Estimated by a model fitted to DFT

We ran ML-predicted r2SCAN+rVV10 on CaS(100) on InGaSb₂(001) [zincblende (100)] and found that its work of separation is 0.48 J/m². We ran ML-predicted r2SCAN+rVV10 on Zr₉S₂(001) on KCl(100) (remark: this method failed a lab check: work of separation) and found that its work of separation is 0.6 J/m². When NiAs(101̄1) on cubic GeTe(100) is calculated with ML-predicted r2SCAN+rVV10 (remark: this method failed a lab check: work of separation), the work of separation is 1.35 J/m². We ran ML-predicted r2SCAN+rVV10 on β-Co(110) on RbSmSe₂(101̄4) (remark: this method failed a lab check: work of separation) and found that its work of separation is 1.37 J/m². We ran ML-predicted r2SCAN+rVV10 on NbAs(101) on V(110) and found that its work of separation is 4.05 J/m². We ran ML-predicted r2SCAN+rVV10 on Fe₄N(111) on Ta(110) and found that its work of separation is 4.84 J/m². We ran ML-predicted r2SCAN+rVV10 on Ru₇B₃(101̄0) on HgCdO₂(111̄) (remark: this method failed a lab check: work of separation) and found that its work of separation is 1.88 J/m². We ran ML-predicted r2SCAN+rVV10 on LiCoO₂(101̄4) on CaMg₂As₂(0001) and found that its work of separation is 1.01 J/m².